Estimated by a model fitted to DFT

formula	theory	remark	result
NiAl (110) bonded to WSi2 (101) (molybdenum disilicide type)	estimated r²SCAN+rVV10	this method has passed no lab check, and failed one on pairs that react	separation work 3.52 J m⁻²
hexagonal MgTe (10-10) covered by face-centered cubic Rh (100)	estimated r²SCAN+rVV10	this method failed a lab check: work of separation	ideal work of separation (W_sep) 1.91 J m⁻²
Fe2P-type Pd2Si (11-21) covered by D019 Ti3Al (10-10)	estimated r²SCAN+rVV10	-	ideal work of separation (W_sep) 3.88 J m⁻²
MAX-phase V2GaC (0001) covered by cubic MgAu (111)	estimated r²SCAN+rVV10	-	ideal work of separation (W_sep) 3.27 J m⁻²
hexagonal InN (11-20) covered by chalcopyrite MgGeAs2 (100)	estimated r²SCAN+rVV10	-	ideal work of separation (W_sep) 1.65 J m⁻²
hexagonal La (0001) covered by hexagonal Re (10-11)	estimated r²SCAN+rVV10	-	ideal work of separation (W_sep) 3.41 J m⁻²
half-Heusler YNiSb (110) covered by orthorhombic RbO (011)	estimated r²SCAN+rVV10	-	ideal work of separation (W_sep) 0.69 J m⁻²
rhombohedral InSe (0001) covered by orthorhombic PtF4 (010)	estimated r²SCAN+rVV10	-	ideal work of separation (W_sep) 0.43 J m⁻²
cubic YIr2 (110) covered by face-centered cubic Pt (100)	estimated r²SCAN+rVV10	-	ideal work of separation (W_sep) 4.44 J m⁻²
hexagonal ScB2 (10-11) covered by hexagonal WC (10-10)	estimated r²SCAN+rVV10	-	ideal work of separation (W_sep) 4 J m⁻²
hexagonal TaB2 (10-11) covered by rhombohedral MoB2 (10-11)	estimated r²SCAN+rVV10	-	ideal work of separation (W_sep) 4 J m⁻²
rutile-type RuO2 (101) covered by orthorhombic VB (010)	estimated r²SCAN+rVV10	-	ideal work of separation (W_sep) 4.54 J m⁻²
orthorhombic FeAl3Si2 (110) covered by tetragonal CuAl2 (110)	estimated r²SCAN+rVV10	-	ideal work of separation (W_sep) 2.52 J m⁻²
P63/mcm Hf5Al3N(10-10) on P63/m Nb3Se4(10-10)	estimated r²SCAN+rVV10	-	ideal work of separation (W_sep) 1.68 J m⁻²
cubic Li2Se (111) covered by tetragonal RbAlF4 (001)	estimated r²SCAN+rVV10	-	ideal work of separation (W_sep) 0.18 J m⁻²
rhombohedral CdCl2 (0001) covered by cubic Laves phase NdMg2 (111)	estimated r²SCAN+rVV10	this method failed a lab check: work of separation	ideal work of separation (W_sep) 1.09 J m⁻²
orthorhombic Ag2BaSnS4 (010) covered by FeB-type ZrGe (010)	estimated r²SCAN+rVV10	this method failed a lab check: work of separation	ideal work of separation (W_sep) 1.49 J m⁻²
rhombohedral Y2C (10-14) covered by cubic TaN (100)	estimated r²SCAN+rVV10	-	ideal work of separation (W_sep) 2.41 J m⁻²
orthorhombic Ba2ZnAs2 (110) covered by rhombohedral Th3N4 (0001)	estimated r²SCAN+rVV10	-	ideal work of separation (W_sep) 0.68 J m⁻²
orthorhombic LaRh (010) covered by cubic Cu3Au (100)	estimated r²SCAN+rVV10	-	ideal work of separation (W_sep) 2.4 J m⁻²
body-centered cubic Li (100) covered by tetragonal NbAs (001)	estimated r²SCAN+rVV10	-	ideal work of separation (W_sep) 2.56 J m⁻²
Al3Sc (111) bonded to LiYF4 (112) (scheelite type)	estimated r²SCAN+rVV10	this method failed a lab check: a work of adhesion's change between two substrates	separation work 0.49 J m⁻²
monoclinic TaSb2 (001) covered by CaCu5-type ThIr5 (0001)	estimated r²SCAN+rVV10	-	ideal work of separation (W_sep) 4.82 J m⁻²
rhombohedral IrF3 (10-14) covered by trigonal GeO2 (10-11)	estimated r²SCAN+rVV10	-	ideal work of separation (W_sep) 2.24 J m⁻²
P4/mmm TaRu(110) on P213 CoSi(100)	estimated r²SCAN+rVV10	-	ideal work of separation (W_sep) 4.54 J m⁻²
trigonal Ta2C (01-11) covered by trigonal Ni2In3 (01-11)	estimated r²SCAN+rVV10	-	ideal work of separation (W_sep) 2.77 J m⁻²
Fd-3m YRh2(100) on Pnma GdGaO3(100)	estimated r²SCAN+rVV10	this method failed a lab check: work of separation	ideal work of separation (W_sep) 2.22 J m⁻²
trigonal CaCd2As2 (10-11) covered by cubic PtSn2 (111)	estimated r²SCAN+rVV10	this method failed a lab check: work of separation	ideal work of separation (W_sep) 0.77 J m⁻²
triclinic In4Sn3O12 (100) covered by orthorhombic Zr3AlN (001)	estimated r²SCAN+rVV10	this method failed a lab check: work of separation	ideal work of separation (W_sep) 3.51 J m⁻²
cubic KZnF3 (110) covered by cubic TaC (100)	estimated r²SCAN+rVV10	this method failed a lab check: work of separation	ideal work of separation (W_sep) 0.82 J m⁻²
monoclinic HgCdO2 (11-1) covered by tetragonal Ta4N5 (001)	estimated r²SCAN+rVV10	this method failed a lab check: work of separation	ideal work of separation (W_sep) 3.36 J m⁻²
P63/mmc Ti3Al(10-10) on Fm-3m YP(100)	estimated r²SCAN+rVV10	-	ideal work of separation (W_sep) 2.34 J m⁻²